In place of calculations or measurements, all entries below give a machine-learned model's estimate of what the named method would yield. Some random noise has been added.

For the interstitial trapping energy for a vacancy whose nearest neighbours include one Mg in elemental silicon (Si) with an extra Sc atom between lattice sites attached (remark: all defects neutral), the ML-predicted HSE06 value is 3.32 eV.
Applied to a film of Sb(0001) on YB6(111) (calcium hexaboride type) with F at 9.5 atoms per nm² at the interface (remark: not checked against measurements), ML-predicted r2SCAN gives the separation energy per unit area (after relaxation, impurity kept on the side that minimizes the energy) as 0.05 J m-2.
Result for interstitial Au next to interstitial Co in 3C-SiC (F-43m), ML-predicted HSE06 level, association energy (positive = bound) for neutral defects: 2.16 eV.
Within the ML-predicted HSE06 approximation, the binding energy of the complex (neutral defects, positive means attraction) for a Bi–Br defect pair (Bi_La–Br_O) in A-La₂O₃ takes the value about -0.3 eV.
The ML-predicted r2SCAN prediction for the work of separation after relaxation of Al(111) bonded to AlF3(01-12) (rhombohedral trifluoride type) with F at 1/4 monolayer coverage in between (remark: not checked against measurements) is 0.91 J m-2.
For reference, the ML-predicted HSE06 pairing energy (neutral pair from neutral constituents, > 0 is attractive) for a vacancy–hafnium defect pair (V$_{\mathrm{Ga}}$–Hf$_{\mathrm{Ga}}$) in Ga1 In1 O4 Zn1 (P2/m, No. 10, ordered alloy structure) is 3.4 eV.
At the ML-predicted HSE06 level, the pair binding energy for neutral defects (isolated defects minus complex) for a Li interstitial adjacent to a Zn interstitial in cubic boron arsenide is 1.0 eV.
[ML-predicted HSE06] The pair binding energy (> 0 is attractive) for neutral pair from neutral constituents for an As substitutional on Te complexed with a S substitutional on Te (As$_{\mathrm{Te}}$–S$_{\mathrm{Te}}$) in ZnTe is 0.11 eV.
Our ML-predicted r2SCAN+rVV10 estimate of the work of adhesion (energy per area to part the interface into relaxed surfaces, leaving the impurity where the energy is lower) for V(110)/Zr-ended Zr2SnC(0001) (211 MAX type) with 9.2e14 atoms/cm² of Cl between film and substrate (remark: this method has passed no lab check, and failed one on pairs that react) is 0.7 J m-2.
